Surrogate-model predictions

At the ML-estimated r2SCAN+rVV10 level, Zr<sub>3</sub>Al<sub>3</sub>C<sub>5</sub>(0001) [P6<sub>3</sub>/mmc] on CaF<sub>2</sub>(111) [Fm-3m] (remark: this method failed a lab check: work of separation) shows a work of separation of 1 J/m².
According to ML-estimated r2SCAN+rVV10, LaRh(010) [Cmcm] on ScNi<sub>2</sub>(111) [Fd-3m] has a work of separation of 2.7 J/m².
According to ML-estimated r2SCAN+rVV10, Zn(0001) on Ta2O5(110) (B-type pentoxide structure) (remark: this method failed a lab check: a work of adhesion's change between two substrates) has a work of separation of 0.7 J/m².
At the ML-estimated r2SCAN+rVV10 level, KZnF<sub>3</sub>(110) [Pm-3m] on SrTiO<sub>3</sub>(110) [Pm-3m] shows a work of separation of 2.3 J/m².
At the ML-estimated r2SCAN+rVV10 level, Fm-3m HoTe(100) on Pm-3m NdCd(100) shows a work of separation of 1.3 J/m².
According to ML-estimated r2SCAN+rVV10, Nb<sub>4</sub>N<sub>5</sub>(100) [I4/m] on La<sub>4</sub>O<sub>4</sub>Se<sub>3</sub>(100) [Amm2] (remark: this method failed a lab check: work of separation) has a work of separation of 1.2 J/m².
At the ML-estimated r2SCAN+rVV10 level, NbIr(101) [P4/mmm] on Ti<sub>5</sub>Si<sub>4</sub>(001) [P4<sub>1</sub>2<sub>1</sub>2] shows a work of separation of 4.2 J/m².
According to ML-estimated r2SCAN+rVV10, Na(110) [Im-3m] on Sn(110) [I4<sub>1</sub>/amd] has a work of separation of 1 J/m².
According to ML-estimated r2SCAN+rVV10, P4/mmm PdHg(110) on P63/mmc Dy(0001) has a work of separation of 2.8 J/m².
According to ML-estimated r2SCAN+rVV10, Mo<sub>2</sub>N(101) [I4<sub>1</sub>/amd] on PtGe<sub>2</sub>(110) [Pnnm] has a work of separation of 3.8 J/m².
According to ML-estimated r2SCAN+rVV10, BiSe<sub>2</sub>(100) [C2/m] on LaOF(100) [P4/nmm] has a work of separation of 0.7 J/m².
According to ML-estimated r2SCAN+rVV10, Sr<sub>4</sub>P<sub>2</sub>O(110) [I4/mmm] on MgGeN<sub>2</sub>(100) [Pna2<sub>1</sub>] has a work of separation of 0.9 J/m².
According to ML-estimated r2SCAN+rVV10, P21/m HfTe3(001) on F-43m CdSe(100) (remark: this method failed a lab check: work of separation) has a work of separation of 0.3 J/m².
At the ML-estimated r2SCAN+rVV10 level, Sc<sub>5</sub>Si<sub>3</sub>(0001) [P6<sub>3</sub>/mcm] on Rb<sub>2</sub>O(111) [Fm-3m] (remark: this method failed a lab check: work of separation) shows a work of separation of 1.8 J/m².
At the ML-estimated r2SCAN+rVV10 level, a Pd(111) coating on CaWO<sub>4</sub>(001) (scheelite structure) (remark: this method failed a lab check: a work of adhesion's change between two substrates) shows a work of separation of 0.7 J/m².
According to ML-estimated r2SCAN+rVV10, LuRh<sub>2</sub>(111) [Fd-3m] on ThRh<sub>3</sub>(111) [Pm-3m] has a work of separation of 3.7 J/m².